Properties predicted by machine learning for materials that may not exist (not calculations).

Ti3GeO8 in C222, Nb on Ti's site by ML-DD-RSH-CAM (remark: further charges may be stable) → (+/0) donor level above the valence band 4.47 eV